Estimated by a model fitted to DFT

When Ag on the Si sublattice next to Te occupying one O site in α-quartz SiO2 is calculated with ML-HSE06 (remark: shallow levels aren't counted), the ε(+2/+1) above the valence band maximum is 1.61 eV.

We ran estimated HSE06 on the N_i defect and Zn substituting for C on neighbouring sites in 4H-SiC (space group P63mc) (remark: shallow levels aren't counted) and found that its +1/0 thermodynamic level (from VBM) is 1.02 eV.

When substitutional W on the Zr site and the C_i defect side by side in baddeleyite (ZrO2) is calculated with estimated HSE06 (remark: shallow levels aren't counted), the -2/-3 charge-state transition energy above the VBM is 5.02 eV.

When substitutional Re on the W sublattice paired with Re in place of one W atom in bulk 2H-WSe2 is calculated with ML-HSE06 (remark: shallow levels aren't counted), the +2/+1 charge-state transition energy above the VBM is 0.49 eV.

We ran surrogate HSE06 on carbon at an oxygen site next to tungsten substituting for hafnium in monoclinic HfO2 (remark: shallow levels aren't counted) and found that its ε(+8/+6) referenced to the valence band edge is 1.33 eV.

We ran estimated HSE06 on a complex of an Al_B substitution and F at a N site in bulk hexagonal BN (remark: shallow levels aren't counted) and found that its ε(+2/+1) above the valence band maximum is 1.95 eV.

When Hf on Al's site next to P on O's site in rhombohedral perovskite LaAlO3 is calculated with ML-HSE06 (remark: shallow levels aren't counted), the energy of the +2/0 transition above the valence band top is 2.24 eV.

We ran ML-estimated HSE06 on a nearest-neighbor pair of a Na atom at an interstitial site and a Cu atom at an interstitial site in silicon (remark: shallow levels aren't counted) and found that its thermodynamic charge transition level (+2/+1) from the valence band is 0.63 eV.

We ran estimated HSE06 on the Al_Ti-Re_Ti complex in tetragonal SrTiO3 (remark: shallow levels aren't counted) and found that its (+2/+1) level measured from the valence band maximum is 2.14 eV.

When arsenic substituting for silicon paired with substitutional nitrogen on the oxygen sublattice in orthorhombic Si2N2O is calculated with ML-predicted HSE06 (remark: shallow levels aren't counted), the ε(+1/0) above the valence band maximum is 0.59 eV.

When Ag on the Al site next to B on the Al site in wurtzite AlN is calculated with surrogate HSE06 (remark: shallow levels aren't counted), the thermodynamic +2/+1 level above the valence band is 0.02 eV.

When the Cl-on-O substitution and an interstitial Cr atom on neighbouring sites in Cu2O (space group Pn-3m) is calculated with surrogate HSE06 (remark: shallow levels aren't counted), the transition level above valence band (+1/0) is 1.28 eV.

When the Fe_i-K_i pair in molybdenite (MoS2) (space group P63/mmc) is calculated with surrogate HSE06 (remark: shallow levels aren't counted), the position of the +3/+2 level above the VBM is 0.09 eV.

We ran ML-HSE06 on a N atom occupying a F site beside substitutional Li on the Ca sublattice in alpha-CaF2 (remark: shallow levels aren't counted) and found that its transition level above valence band (+3/+2) is 0.72 eV.

When C on O's site next to Ca on Y's site in bixbyite Y2O3 is calculated with surrogate HSE06 (remark: shallow levels aren't counted), the ε(+5/+3) referenced to the valence band edge is 2.5 eV.

We ran ML-predicted HSE06 on the B_Si-C_Si pair in β-Si3N4 (space group P63/m) (remark: shallow levels aren't counted) and found that its ε(+1/0) referenced to the valence band edge is 0.42 eV.

We ran surrogate HSE06 on a S_N substitution beside substitutional Ag on the Ga sublattice in wurtzite GaN (remark: shallow levels aren't counted) and found that its position of the +1/0 level above the VBM is 0.43 eV.

When an interstitial Li atom paired with Zn occupying one In site at nearest-neighbour distance in bixbyite In2O3 (space group Ia-3) is calculated with ML-estimated HSE06 (remark: shallow levels aren't counted), the ε(+1/0) − E_V is 0.42 eV.

When the Br_Te-Sc_Cd pair in zinc-blende CdTe is calculated with ML-estimated HSE06 (remark: shallow levels aren't counted), the E(+2/0) − E_VBM is 1.38 eV.

We ran estimated HSE06 on a Be interstitial paired with a Fe atom at an interstitial site in rutile TiO2 (remark: shallow levels aren't counted) and found that its transition level for +2/+1 relative to the VBM is 3.17 eV.

We ran ML-estimated HSE06 on Na on the Zn site paired with a Sn_Ga substitution in InGaZnO4 (space group P2/m) (an ordered alloy) (remark: shallow levels aren't counted) and found that its position of the +1/0 level above the VBM is 0.1 eV.

When a nearest-neighbor pair of Re in place of one Ga atom and O at a P site in zinc-blende GaP is calculated with ML-estimated HSE06 (remark: shallow levels aren't counted), the thermodynamic charge transition level (+2/+1) from the valence band is 0.26 eV.

We ran ML-HSE06 on rhenium at a gallium site beside hafnium in place of one gallium atom in zinc-blende GaAs (space group F-43m) (remark: shallow levels aren't counted) and found that its ε(+1/0) above the valence band maximum is 1 eV.

When a complex of a gallium atom occupying an aluminum site and niobium replacing an aluminum atom in B3 AlAs is calculated with ML-estimated HSE06 (remark: shallow levels aren't counted), the +1/0 charge-state transition energy above the VBM is 1.13 eV.

We ran surrogate HSE06 on the Co_Si-Ni_i complex in zinc-blende SiGe (space group F-43m) (an ordered alloy) (remark: shallow levels aren't counted) and found that its +1/0 ionization level above the VBM is 0.18 eV.

We ran ML-predicted hybrid DFT (HSE06) on a defect pair of a vacant Be site and a vanadium interstitial defect in wurtzite beryllium oxide (remark: shallow levels aren't counted) and found that its transition level above valence band (+2/+1) is 1.76 eV.

We ran ML-predicted HSE06 on an Al_Ge substitution paired with interstitial Cr in tetragonal GeO2 (remark: shallow levels aren't counted) and found that its position of the +2/+1 level above the VBM is 1.8 eV.

We ran ML-predicted HSE06 on the first-neighbour pair formed by Ca substituting for Zn and Y substituting for Zn in zinc-blende ZnTe (remark: shallow levels aren't counted) and found that its transition level above valence band (+1/-1) is 2.14 eV.

We ran ML-HSE06 on the first-neighbour pair formed by a single N interstitial and a single Cl interstitial in β-Ga2O3 (remark: shallow levels aren't counted) and found that its location of ε(+1/0) above the valence band edge is 2.15 eV.

We ran ML-estimated HSE06 on the 1NN complex of a single Al atom replacing La with one C atom in place of a host O atom in hexagonal La2O3 (space group P-3m1) (remark: shallow levels aren't counted) and found that its ε(+6/+4) referenced to the valence band edge is 2.39 eV.

When a gallium dopant on an aluminum site paired with interstitial vanadium in sapphire (Al2O3) is calculated with surrogate HSE06 (remark: shallow levels aren't counted), the ε(0/-) − E_v is 6.66 eV.

We ran surrogate HSE06 on oxygen replacing a carbon atom next to an iron interstitial in diamond (remark: shallow levels aren't counted) and found that its transition level above valence band (0/-1) is 3.68 eV.